NiGe/diamond (111)
functional: ML-r2SCAN with HSE06 band edges
remark: this method failed a lab check
Schottky barrier height for electrons: 4.34 eV

ScSb on β-Ga2O3(001)
functional: ML-r2SCAN with HSE06 band edges
remark: this method failed a lab check
Schottky barrier height for electrons: -0.08 eV